# Neural-network predictions for known or invented materials (not calculations)

With ML-HSE06 + spin-orbit coupling, we obtain for the Zn<sub>0.0625</sub>Mg<sub>0.9375</sub>S/In<sub>0.625</sub>Al<sub>0.375</sub>As<sub>0.75</sub>P<sub>0.25</sub> interface grown on InP(110) (remark: this method failed a lab check) a barrier height for electrons going from Zn<sub>0.0625</sub>Mg<sub>0.9375</sub>S to In<sub>0.625</sub>Al<sub>0.375</sub>As<sub>0.75</sub>P<sub>0.25</sub> of -0.46 eV.
With ML-r2SCAN+U, we obtain for CaMn<sub>2</sub>(P<sub>2</sub>O<sub>7</sub>)<sub>2</sub> (No. 1) a hole effective mass m<sub>p</sub>* of 5.3 mₑ.
With ML-r2SCAN+rVV10, we obtain for ZrTe<sub>2</sub>(0001) grown on Ti<sub>4</sub>O<sub>5</sub>(100) (remark: this method failed a lab check) a work of separation (WoS) of 1.26 J/m2.
With ML-r2SCAN+rVV10 with HSE06 band edges, we obtain for La<sub>2</sub>O<sub>2</sub>Se(0001) contacted by tetragonal MoO<sub>2</sub>(001) (remark: this method failed a lab check) a φ<sub>Bn</sub> of 1.58 eV.
With an ML model of the study of adsorption in HSE06+D4 (starting from r2SCAN's structures), we obtain for the (0001) facet of Y<sub>2</sub>Zr<sub>2</sub>UO<sub>10</sub> (No. 166) an E<sub>ads</sub> of CH<sub>3</sub> (HSE06+D4) of 1.07 eV.
Calculations on Ho diffusing interstitially in Ho<sub>2</sub>WO<sub>6</sub> (No. 19) (ion charge: 3, path: the easiest) with ML-HSE06 on a learned potential's paths yield a migration energy of 0.79 eV.
Calculations on Rb<sub>2</sub>Pb<sub>2</sub>O<sub>3</sub> (No. 199) (temperature: 300) with ML-r2SCAN yield an isotope-pure κ<sub>ph</sub> at room temperature, averaged over directions (BTE, r2SCAN) of 1.02 W/(m K).
With ML-r2SCAN, we obtain for Hf14TiSi9 (C2/m) a resistivity ρ at 300 K of 74 μΩ cm.